# Properties predicted by machine learning for materials that may not exist (not first-principles results)

Compound & Theory & Remark & Φ$_{m}$,eff [eV] \\
\hline
crystalline Hf$_{3}$WN$_{4}$/a-Al$_{2}$O$_{3}$ gate stack, with 2 O/nm² at the interface & ML-r2SCAN & a learned potential made the glass; this method failed a lab check & 4.03 \\
Fe$_{3}$Mg/a-ZrO$_{2}$ gate stack & ML-r2SCAN & a learned potential made the glass; this method failed a lab check & 3.64 \\
Zr$_{3}$Mo/a-SiO$_{2}$ gate stack & ML-r2SCAN & a learned potential made the glass; this method failed a lab check & 3.61 \\
ZrSi$_{3}$/a-SiO$_{2}$ gate stack & ML-r2SCAN & a learned potential made the glass; this method failed a lab check & 4.18 \\
crystalline MoNb/a-SiO$_{2}$ gate stack & ML-r2SCAN & a learned potential made the glass; this method failed a lab check & 4.05 \\
Fe$_{3}$Nb/a-ZrO$_{2}$ gate stack & ML-r2SCAN & a learned potential made the glass; this method failed a lab check & 4.08 \\
Ni$_{3}$Ta/a-HfO$_{2}$ gate stack & ML-r2SCAN & a learned potential made the glass; this method failed a lab check & 4.10 \\
crystalline MoTiN2 on amorphous ZrO2 with 4.5 O/nm² between them & ML-r2SCAN & a learned potential made the glass; this method failed a lab check & 5.01 \\
Sr$_{3}$Co/a-ZrO$_{2}$ gate stack & ML-r2SCAN & a learned potential made the glass; this method failed a lab check & 3.55 \\
crystalline Ta$_{3}$TiN$_{4}$/a-ZrO$_{2}$ gate stack & ML-r2SCAN & a learned potential made the glass; this method failed a lab check & 3.97 \\
crystalline Ti/a-ZrO$_{2}$ gate stack, with 7 O/nm² at the interface & ML-r2SCAN & a learned potential made the glass; this method failed a lab check & 3.60 \\
crystalline TiNbN2 on amorphous Al2O3 & ML-r2SCAN & a learned potential made the glass; this method failed a lab check & 3.40 \\
Hf/a-HfSiO$_{4}$ gate stack & ML-r2SCAN & a learned potential made the glass; this method failed a lab check & 3.89 \\
largely disordered ZnZr/a-HfO$_{2}$ gate stack & ML-r2SCAN & a learned potential made the glass; this method failed a lab check & 3.59 \\
CrSi$_{3}$/a-HfSiO$_{4}$ gate stack, with 7 O/nm² at the interface & ML-r2SCAN & a learned potential made the glass; this method failed a lab check & 4.45 \\
Sb$_{3}$Au/a-ZrO$_{2}$ gate stack & ML-r2SCAN & a learned potential made the glass; this method failed a lab check & 4.59 \\
IrRh/a-ZrO$_{2}$ gate stack & ML-r2SCAN & a learned potential made the glass; this method failed a lab check & 4.81 \\
Zr$_{3}$Sr/a-Al$_{2}$O$_{3}$ gate stack, with 2 O/nm² at the interface & ML-r2SCAN & a learned potential made the glass; this method failed a lab check & 3.24 \\
crystalline Nb$_{3}$Ag/a-HfO$_{2}$ gate stack & ML-r2SCAN & a learned potential made the glass; this method failed a lab check & 3.79 \\
TiTl/a-HfSiO$_{4}$ gate stack, with 4.5 O/nm² at the interface & ML-r2SCAN & a learned potential made the glass; this method failed a lab check & 4.29 \\
MnNb on amorphous SiO2 & ML-r2SCAN & a learned potential made the glass; this method failed a lab check & 3.98 \\
Ba3Ta on amorphous ZrO2 with 2 O/nm² between them & ML-r2SCAN & a learned potential made the glass; this method failed a lab check & 3.45 \\
CaIr on amorphous ZrO2 with 7 O/nm² between them & ML-r2SCAN & a learned potential made the glass; this method failed a lab check & 3.78 \\
Au3Pt on amorphous ZrO2 with 4.5 O/nm² between them & ML-r2SCAN & a learned potential made the glass; this method failed a lab check & 6.11 \\
V$_{3}$Hf/a-HfO$_{2}$ gate stack & ML-r2SCAN & a learned potential made the glass; this method failed a lab check & 3.59 \\
crystalline Zr$_{3}$WN$_{4}$/a-HfO$_{2}$ gate stack & ML-r2SCAN & a learned potential made the glass; this method failed a lab check & 3.95 \\
crystalline TaWN2 on amorphous Al2O3 & ML-r2SCAN & a learned potential made the glass; this method failed a lab check & 4.83 \\
Ir$_{3}$Lu/a-HfSiO$_{4}$ gate stack & ML-r2SCAN & a learned potential made the glass; this method failed a lab check & 4.21 \\
crystalline FeN/a-HfSiO$_{4}$ gate stack, with 2 O/nm² at the interface & ML-r2SCAN & a learned potential made the glass; this method failed a lab check & 4.94 \\
Zr$_{3}$Ga/a-HfO$_{2}$ gate stack & ML-r2SCAN & a learned potential made the glass; this method failed a lab check & 3.51 \\
Pb3Ti on amorphous HfO2 & ML-r2SCAN & a learned potential made the glass; this method failed a lab check & 3.83 \\
Be$_{3}$Sn/a-ZrO$_{2}$ gate stack & ML-r2SCAN & a learned potential made the glass; this method failed a lab check & 3.65 \\